* orthorhombic Si<sub>36</sub>Th<sub>3</sub>U<sub>8</sub>Zr<sub>21</sub> [Amm2]: ML-r2SCAN formation energy from the elements -0.7 eV/atom
* PtS<sub>2</sub>(0001)/WSe<sub>2</sub>(0001) heterointerface: ML-r2SCAN+rVV10 with HSE06 band edges valence band offset E<sub>v</sub>(PtS<sub>2</sub>) − E<sub>v</sub>(WSe<sub>2</sub>) -0.6 eV
* crystalline HfNbC2 on amorphous Al2O3: ML-r2SCAN (remark: a learned potential made the glass; this method failed a lab check) Φ<sub>m</sub>,eff 3.9 eV
* cubic Bi<sub>4</sub>Ni<sub>4</sub>Zr<sub>3</sub> [P-43m]: ML-r2SCAN+rVV10 shear modulus of elasticity 62 GPa
* Nd4AuO7 [C2/m]: ML-r2SCAN shear modulus of elasticity 54 GPa
* CaAg2GeS4 [P-42m]: ML-r2SCAN bulk elastic modulus 51 GPa
* YNiBi(110)/MgF<sub>2</sub>(100) heterointerface: ML-r2SCAN+rVV10 with HSE06 band edges valence band offset E<sub>v</sub>(YNiBi) − E<sub>v</sub>(MgF<sub>2</sub>) 7.0 eV
* rhombohedral bismuth [R-3m], dilute Sb solute: ML-r2SCAN+rVV10 dissolution energy from the elemental solute 0.1 eV
* trigonal As<sub>4</sub>Ca<sub>3</sub>Cd<sub>2</sub>Li<sub>2</sub> [P-3m1], Vac<sub>As</sub> center: ML-DD-RSH-CAM (remark: further charges may be stable) (+/0) thermodynamic transition level above the valence band edge 1.2 eV
* Sm<sub>2</sub>O<sub>2</sub>S(0001)/Ba<sub>3</sub>V<sub>2</sub>O<sub>8</sub>(0001) heterointerface: ML-r2SCAN+rVV10 with HSE06 band edges (remark: 4f levels left out) valence band offset E<sub>v</sub>(Sm<sub>2</sub>O<sub>2</sub>S) − E<sub>v</sub>(Ba<sub>3</sub>V<sub>2</sub>O<sub>8</sub>) 1.9 eV
* film of CaTiO<sub>3</sub>(010) on Bi<sub>12</sub>GeO<sub>20</sub>(110): ML-r2SCAN+rVV10 (remark: this method failed a lab check) interfacial work of separation 1.3 J/m^2
* Si<sub>25.3</sub>Mg<sub>16.2</sub>O<sub>42.2</sub>N<sub>16.4</sub> glass: ML-r2SCAN (remark: a learned potential made the glass) predicted band gap including tail states 3.4 eV
* trigonal K<sub>2</sub>O<sub>2</sub>Sr [P-3m1]: ML-r2SCAN static relative permittivity 13
* monoclinic O<sub>9</sub>Pa<sub>3</sub>Y [P2<sub>1</sub>]: ML-r2SCAN shear modulus of elasticity 72 GPa
* orthorhombic AsPb<sub>2</sub>Pd<sub>3</sub>(310) slab [Cmc2<sub>1</sub>]: ML-LDA γ<sub>surf</sub> 1.0 J/m^2
* monoclinic Fe<sub>9</sub>Mg<sub>4</sub>Pd<sub>3</sub> [Pm]: ML-r2SCAN bulk elastic modulus 112 GPa